Au(B) alloy at 700 K / ML-r²SCAN / grain boundary segregation free energy: -0.23 eV
GeY4Te7 (P-3m1), Ge migration by the interstitial mechanism, charge: 2, path: the easiest / ML-HSE06 on a learned potential's paths / diffusion barrier: 0.91 eV